Estimated by a model fitted to DFT

[surrogate HSE06] monoclinic ZrO2 in P21/c, O_i interstitial beside Al at a Zr site: binding energy associated with Al_Zr(-1) + O_i(-2) → Al_Zr–O_i(-3) = 0.05 eV
[ML-HSE06] fluorite CaF2, complex of one O atom in an interstitial position and substitutional Re on the Ca site at nearest-neighbour separation: binding energy associated with Re_Ca(+1) + O_i(-2) → Re_Ca–O_i(-1) = 1.77 eV
[estimated HSE06] zinc-blende GaAs, Sc occupying one Ga site paired with In substituting for Ga at nearest-neighbour distance: binding energy when E_F lies at the conduction band's bottom = -0.01 eV
[ML-predicted HSE06] silicon, interstitial Ni next to interstitial Si: binding energy (positive if they attract) (Ni_i(0) + Si_i(-1) → Ni_i–Si_i(-1)) = 0.84 eV